The numbers that follow are not calculations or measurements: all are machine-learned estimates of what the specified method would give. Some random noise has been added.

Result for substitutional Fe immediately neighbouring an extra Cl atom between lattice sites in germanium, estimated HSE06 level, association energy (energy released on pairing, with all species neutral): 0.42 eV.
Method: estimated r2SCAN+rVV10; property: work of separation; structure: an interface holding 2/3 ML of O between Ag(111) and Ti-ended Ti5Si3(10-11) (Mn5Si3 structure) (remark: this method has passed no lab check, and failed one on pairs that react); value: 0.9 J/m².
Estimated r2SCAN puts the work of adhesion (energy per area to part the interface into relaxed surfaces, leaving the impurity where the energy is lower) for a layer of Fe(110) on a substrate of Al-ended γ-LiAlO2-type LiAlO2(101) with a sheet density of 1.2e15 F atoms per cm² sandwiched between them (remark: not checked against measurements) at 0.9 J/m2.
Our estimated HSE06 estimate of the neutral-pair binding energy (positive when the pair is more stable than its separate neutral parts) for the nearest-neighbour pair of substitutional Ag on the Ge site and an interstitial Au atom in SiGe is about 2.2 eV.
